Task: estimate the ML-DFT-r2SCAN result for Sr4Mn6F19 (space group No. 197).
Answer: longitudinal wave velocity 4.71 km s⁻¹

Q: What does ML-DFT-HSE06 give for Cu2BeIn2Se5 (space group Cm)?
A: The ρ_calc is 5.44 g/cm³.

Q: What does ML-DFT-r2SCAN give for YOs3Cu2 (space group No. 191)?
A: The L* is 83.9.

Task: estimate the ML-DFT-r2SCAN result for Sc15Ta6Nb5As9 (space group No. 123).
Answer: spectral position of the reflectivity minimum 467 nm

Q: What does ML-DFT-r2SCAN give for Hf2Zr3Al3Zn4Rh12 (space group No. 7)?
A: The DOS at EF with SOC is 0.261 per eV per atom.

Task: estimate the ML-DFT-r2SCAN result for Mg6ZrTe8 (space group Cmcm).
Answer: largest gap in the phonon spectrum 8 cm-1

Task: estimate the ML-DFT-r2SCAN result for HfAl2CuPt4Au6 (space group No. 156).
Answer: Fermi-surface rms average of vF 6.74 ×10⁵ m/s

Q: What does ML-DFT-r2SCAN give for a (102) slab of SrAc2Ge2O8 (space group No. 14)?
A: The ESS − EV (filled surface states) is 0.467 eV.

Task: estimate the ML-DFT-r2SCAN result for Mg14FeGa (space group Amm2).
Answer: minimum unscreened ħω_p over polarizations 4.38 eV

Q: What does ML-DFT-HSE06 give for CsSbB2O6 (space group No. 31)?
A: The estimated minimum vertical band gap in the presence of SOC is 5.06 eV.

Task: estimate the ML-r²SCAN shifted to the HSE06 gap result for Ba2MgTe3O12 (space group No. 166).
Answer: birefringence (λ = 589 nm) 0.040

Task: estimate the ML-DFT-r2SCAN result for LiCaLuO3 (space group No. 2).
Answer: energy separation between the two highest valence bands 0.015 eV

Task: estimate the ML-r²SCAN + SOC result for C16H16MoFeIn (space group No. 2).
Answer: energy separation of the spin-split valence bands 0.00 meV

Task: estimate the ML-r²SCAN shifted to the HSE06 gap result for CdTa(BF4)F6 (space group No. 13).
Answer: absorption threshold for vertical transitions at α = 1 μm⁻¹ 8.24 eV

Q: What does ML-r²SCAN shifted to the HSE06 gap give for CuAuTa2O4 (space group No. 164)?
A: The no(589 nm) is 3.71.

Q: What does ML-DFT-r2SCAN give for CaMg2Ag2Sn2 (space group No. 166)?
A: The unscreened Drude plasma energy is 3.97 eV.